Surrogate-model predictions

Q: What does ML-estimated r2SCAN+rVV10 give for MgCu₂ (111) [Fd3̄m] deposited on WN (101̄0) [P6̄m2]?
A: The interfacial work of separation is 1.93 J/m2.

Q: What does ML-estimated r2SCAN+rVV10 give for LaPb₃ (110) [Pm3̄m] deposited on V₂AlC (0001) [P6₃/mmc]?
A: The interfacial work of separation is 2.8 J/m2.

Task: estimate the ML-estimated r2SCAN+rVV10 result for NiSi₂ (111) [Fm3̄m] deposited on YPd₃ (111) [Pm3̄m].
Answer: interfacial work of separation 2.94 J/m2

Task: estimate the ML-estimated r2SCAN+rVV10 result for P2/c InTaO4(110) on F-43m CdS(110).
Answer: interfacial work of separation 0.52 J/m2